Machine-learning estimates, not calculations

According to ML-r2SCAN+rVV10, a CuZn(110)/SrMoO3(110) stack (remark: this method has passed no lab check, and failed one on pairs that react) has a work of separation of 1.14 J/m2.